Estimated by a model fitted to DFT

ML-predicted HSE06 predicts that In on Al's site next to Zr on Al's site in alpha-Al2O3 (space group R-3c) (remark: shallow levels aren't counted) has a double acceptor level (-1/-2) above Ev of 7.73 eV. ML-HSE06 predicts that a pair made of a N interstitial defect and a Cu dopant on a Zr site in monoclinic Hf1 O4 Zr1 (space group Pc) (an ordered alloy) (remark: shallow levels aren't counted) has a double acceptor level (-1/-2) above Ev of 2.92 eV.